## cubic PbSe(110) deposited on tetragonal Ca4As2O(101)
ML-r2SCAN+rVV10 with HSE06 band edges results
valence band step from Ca4As2O to PbSe: 0.02 eV

## film of IrTe2 on SiGe(001)
ML-r2SCAN with HSE06 band edges results
remark: this method failed a lab check
Schottky barrier to the conduction band: 0.76 eV

## Os(0001)/ZrS3 monolayer junction
ML-r2SCAN+rVV10 results
unrelaxed separation energy per unit area: 2.80 J/m²

## non-crystalline Pb0.61Al0.21P0.18O1.38
ML-r2SCAN+rVV10 results
remark: a learned potential made the glass
density ρ: 6.65 g/cm^3

## TaInRu2RhPb (11-20) surface [R3m]
ML-RPBE results
RPBE adsorption energy of H: -0.54 eV

## La6CBi2N (3 3 1) surface [Fm-3m]
an ML model of the study of adsorption in HSE06 (starting from r2SCAN+rVV10's structures) results
O adsorption energy (HSE06): -2.83 eV

## La2MgHfO6 [P21/c], (10-1) surface
ML-r2SCAN results
surface energy σ: 1.37 J/m²

## non-crystalline P0.5Hf0.5O2.25
ML-r2SCAN results
remark: a learned potential made the glass
DC dielectric constant: 8.8

## MoFeC [P2_1/c]
ML-r2SCAN, quasi-harmonic to first order results
direction-averaged linear expansion coefficient αL(300 K) computed with the r2SCAN functional: 6.7 10⁻⁶/K

## ZnGeF6 [R-3], V_F center
ML-r2SCAN with HSE06 band edges results
remark: further charges may be stable
trap level Et − Ev (0/1-): 5.32 eV

## Gd2IrO5 [P-1]
ML-r2SCAN results
average linear thermal expansivity at T = 300 K: 6.9 10⁻⁶/K

## CrFe gate on Al2O3
ML-r2SCAN results
remark: a learned potential made the glass
unrelaxed interfacial separation energy per unit area: 2.37 J/m²

## non-crystalline In0.72Sn0.18La0.1O1.59
ML-r2SCAN+rVV10 results
remark: a learned potential made the glass
density ρ: 6.74 g/cm^3

## interface of Ba0.5Ca0.5TiO3 with Sr0.5Ca0.5ZrO3, (001) orientation, at the in-plane lattice constant of KTaO3
an ML model of a dielectric-dependent hybrid + spin-orbit coupling results
remark: this method failed a lab check
valence band step from Sr0.5Ca0.5ZrO3 to Ba0.5Ca0.5TiO3: 0.75 eV

## MgZn2SnTe2P6 [P1]
ML-r2SCAN+rVV10 results
rigidity modulus: 29.0 GPa

## CaLa2Hf2C2O12 [Pnma]
ML-r2SCAN results
low-frequency dielectric constant: 17.6

## interface of β-Sc0.75In0.5Ga0.75O3 with β-Al0.25In0.25Ga1.5O3, (001) orientation, at the in-plane lattice constant of β-Al0.5Ga1.5O3
an ML model of a dielectric-dependent hybrid + spin-orbit coupling results
remark: this method failed a lab check
valence band step from β-Al0.25In0.25Ga1.5O3 to β-Sc0.75In0.5Ga0.75O3: 0.18 eV

## K2LiLuSb2 [Pbam], Lu_i diffusion, ion charge: 3, path: the easiest
ML-r2SCAN on a learned potential's paths results
migration energy barrier: 0.79 eV

## Tl(XeF2)2(PF6) [I4/mcm]
ML-r2SCAN+rVV10 results
E_form: -1.89 eV per atom

## Ca2MgAs2 [Cmc2_1], Li_Ca center
ML-r2SCAN+rVV10 with HSE06 band edges results
remark: further charges may be stable
trap level Et − Ev (0/1-): 0.06 eV

## Y2Cu3Ge2Pd3Au4 [Pm]
ML-r2SCAN results
remark: without LO-TO splitting
highest-frequency Γ mode without LO–TO splitting: 236 cm⁻¹

## MgBe3C2 [P63mc]
ML-r2SCAN results
electronic part of the relative permittivity at the r²SCAN level: 7.41

## film of TaNi2Ga on Ge(111)
ML-r2SCAN with HSE06 band edges results
remark: this method failed a lab check
Schottky barrier to the conduction band: 0.54 eV

## In0.375Al0.625As/GaAs0.25P0.75 on GaAs(001)
ML-HSE06 + spin-orbit coupling results
remark: this method failed a lab check
valence band step from GaAs0.25P0.75 to In0.375Al0.625As: 0.01 eV